Learned estimates of DFT results for materials that may not exist:

## tungsten(IV) sulfide [#194], phosphorus-for-sulfur substitution (P_S)
an ML model of the study of a defect (r2SCAN+rVV10, against HSE06's band edges) results
remark: further charges may be stable
defect formation enthalpy at mid-gap E_F under the growth conditions most favourable to the defect: 0.45 eV

## BiO4Te [#5], chlorine-for-oxygen substitution (Cl_O), under the most favorable growth conditions for the defect
ML-r2SCAN with HSE06 band edges results
remark: further charges may be stable
defect formation enthalpy with the Fermi energy at midgap: 1.71 eV

## Ca3Ge4 [#176], gallium-for-germanium substitution (Ga_Ge), under the most favorable growth conditions for the defect
ML-r2SCAN with HSE06 band edges results
remark: further charges may be stable
defect formation enthalpy with the Fermi energy at midgap: 0.40 eV

## AgGaSe2 [I-42d], Ga on Ag's site, in the growth that favours it most
ML-r2SCAN with HSE06 band edges results
remark: further charges may be stable
defect formation enthalpy with the Fermi energy at midgap: 0.94 eV

## ordered GaAs0.75P0.25 [#215], zinc-for-gallium substitution (Zn_Ga), under the most favorable growth conditions for the defect
ML-r2SCAN with HSE06 band edges results
remark: further charges may be stable
defect formation enthalpy with the Fermi energy at midgap: -0.18 eV

## GeSSe [#4], germanium vacancy (V_Ge), under the most favorable growth conditions for the defect
ML-r2SCAN+rVV10 with HSE06 band edges results
remark: further charges may be stable
defect formation enthalpy with the Fermi energy at midgap: 1.87 eV

## MgSe4Y2 spinel, gold-for-selenium substitution (Au_Se), under the most favorable growth conditions for the defect
ML-r2SCAN+rVV10 with HSE06 band edges results
remark: further charges may be stable
defect formation enthalpy with the Fermi energy at midgap: 1.80 eV

## Ag2SeSnTe2 [#36], interstitial hydrogen (H_i)
an ML model of the study of a defect (r2SCAN+rVV10, against HSE06's band edges) results
remark: further charges may be stable
defect formation enthalpy at mid-gap E_F under the growth conditions most favourable to the defect: 1.33 eV

## AgAlCd2Te4 [#121], antisite aluminum on the cadmium sublattice (Al_Cd), under the most favorable growth conditions for the defect
ML-r2SCAN+rVV10 with HSE06 band edges results
remark: further charges may be stable
defect formation enthalpy with the Fermi energy at midgap: 0.39 eV

## BeK4Sb2 [#166], silicon-for-antimony substitution (Si_Sb), under the most favorable growth conditions for the defect
ML-r2SCAN with HSE06 band edges results
remark: further charges may be stable
defect formation enthalpy with the Fermi energy at midgap: 1.17 eV

## AgAlSe4Sn [#82], antisite aluminum on the tin sublattice (Al_Sn), under the most favorable growth conditions for the defect
ML-r2SCAN+rVV10 with HSE06 band edges results
remark: further charges may be stable
defect formation enthalpy with the Fermi energy at midgap: 0.18 eV

## Ca3P4Tl2 [#15], interstitial thallium (Tl_i), under the most favorable growth conditions for the defect
ML-r2SCAN with HSE06 band edges results
remark: further charges may be stable
defect formation enthalpy with the Fermi energy at midgap: 1.92 eV

## InAgSeS [R-3m], Cr on In's site, in the growth that favours it most
ML-r2SCAN+rVV10 with HSE06 band edges results
remark: further charges may be stable
defect formation enthalpy with the Fermi energy at midgap: 0.84 eV

## germanium(IV) oxide [#60], interstitial hydrogen (H_i)
an ML model of the study of a defect (r2SCAN, against HSE06's band edges) results
remark: further charges may be stable
defect formation enthalpy at mid-gap E_F under the growth conditions most favourable to the defect: 0.07 eV

## GeSiO4 [P3121], V on Ge's site
an ML model of the study of a defect (r2SCAN, against HSE06's band edges) results
remark: further charges may be stable
defect formation enthalpy at mid-gap E_F under the growth conditions most favourable to the defect: 0.41 eV

## Sr6Al2Fe4O15 [C2], Al on Fe's site, in the growth that favours it most
ML-r2SCAN with HSE06 band edges results
remark: further charges may be stable
defect formation enthalpy with the Fermi energy at midgap: 0.18 eV

## BiInS3 [#62], magnesium-for-indium substitution (Mg_In), under the most favorable growth conditions for the defect
ML-r2SCAN+rVV10 with HSE06 band edges results
remark: further charges may be stable
defect formation enthalpy with the Fermi energy at midgap: 0.41 eV

## RuAl4P4 [P1], Te on P's site, in the growth that favours it most
ML-r2SCAN with HSE06 band edges results
remark: further charges may be stable
defect formation enthalpy with the Fermi energy at midgap: 0.61 eV

## Sr3LaZr4AsO11 [P21], interstitial Be
an ML model of the study of a defect (r2SCAN, against HSE06's band edges) results
remark: further charges may be stable
defect formation enthalpy at mid-gap E_F under the growth conditions most favourable to the defect: 1.88 eV

## hafnium(IV) selenide [#164], interstitial selenium (Se_i), under the most favorable growth conditions for the defect
ML-r2SCAN+rVV10 with HSE06 band edges results
remark: further charges may be stable
defect formation enthalpy with the Fermi energy at midgap: 1.90 eV

## Ba3Sn2P4 [P21/c], Si on P's site, in the growth that favours it most
ML-r2SCAN+rVV10 with HSE06 band edges results
remark: further charges may be stable
defect formation enthalpy with the Fermi energy at midgap: 1.67 eV

## Ge2OS [#26], vanadium-for-germanium substitution, under the most favorable growth conditions for the defect
ML-r2SCAN+rVV10 with HSE06 band edges results
remark: further charges may be stable
defect formation enthalpy with the Fermi energy at midgap: 2.05 eV

## Hg2MgS3 [#44], lithium-for-magnesium substitution (Li_Mg), under the most favorable growth conditions for the defect
ML-r2SCAN+rVV10 with HSE06 band edges results
remark: further charges may be stable
defect formation enthalpy with the Fermi energy at midgap: 0.30 eV

## GeNaTm [#62], sodium vacancy (V_Na), under the most favorable growth conditions for the defect
ML-r2SCAN with HSE06 band edges results
remark: further charges may be stable
defect formation enthalpy with the Fermi energy at midgap: 0.33 eV

## ordered Cd0.25Zn0.75Te [#215], chromium-for-zinc substitution (Cr_Zn), under the most favorable growth conditions for the defect
ML-r2SCAN+rVV10 with HSE06 band edges results
remark: further charges may be stable
defect formation enthalpy with the Fermi energy at midgap: 0.81 eV

## Au3Sm3Te4 [#220], gold vacancy (V_Au), under the most favorable growth conditions for the defect
ML-r2SCAN+rVV10 with HSE06 band edges results
remark: further charges may be stable
defect formation enthalpy with the Fermi energy at midgap: 0.08 eV

## IrO4P [#11], iridium vacancy (V_Ir), under the most favorable growth conditions for the defect
ML-r2SCAN with HSE06 band edges results
remark: further charges may be stable
defect formation enthalpy with the Fermi energy at midgap: 0.13 eV

## Au2S2Sr [#141], nitrogen-for-sulfur substitution (N_S), under the most favorable growth conditions for the defect
ML-r2SCAN+rVV10 with HSE06 band edges results
remark: further charges may be stable
defect formation enthalpy with the Fermi energy at midgap: 3.62 eV

## Ge3RhO6 [R-3], interstitial Zn
an ML model of the study of a defect (r2SCAN, against HSE06's band edges) results
remark: further charges may be stable
defect formation enthalpy at mid-gap E_F under the growth conditions most favourable to the defect: 2.83 eV

## Li2BiPuO6 [R-3], interstitial H
an ML model of the study of a defect (r2SCAN, against HSE06's band edges) results
remark: further charges may be stable
defect formation enthalpy at mid-gap E_F under the growth conditions most favourable to the defect: -0.04 eV

## Be3Te4Zn [#215], lithium-for-zinc substitution (Li_Zn), under the most favorable growth conditions for the defect
ML-r2SCAN with HSE06 band edges results
remark: further charges may be stable
defect formation enthalpy with the Fermi energy at midgap: -0.18 eV

## Hf3N2O3 [#8], hafnium vacancy (V_Hf), under the most favorable growth conditions for the defect
ML-r2SCAN with HSE06 band edges results
remark: further charges may be stable
defect formation enthalpy with the Fermi energy at midgap: 6.28 eV